Machine-learning estimates for possibly hypothetical materials (not calculations):

formula; space group; system; method; 90% thermal conductivity accumulation frequency [cm⁻¹]
Mn2Ba3O7; No. 217; temp. 300 K; ML-r2SCAN+U; 223